Machine-learning estimates, not calculations

crystal; theory; remark; ideal work of separation [J/m²]
Cu(111) on YF3(111) (β-YF3 structure); ML-estimated r2SCAN+rVV10; this method failed a lab check: a work of adhesion's change between two substrates; 0.53
orthorhombic NiSi(001)/cubic ZrB12(100) stack; ML-estimated r2SCAN+rVV10; -; 3.15